Properties predicted by machine learning for real and hypothetical materials (not first-principles results)

Within ML-r2SCAN, Hf2CrPtSn2 (space group I-42d) is found to have a size of hydrostatic d of 0.09 pC/N.

HfTa2Nb2 (space group Cmcm) was studied in ML-r2SCAN, where its reflectance (650 nm) equals 65.0 %.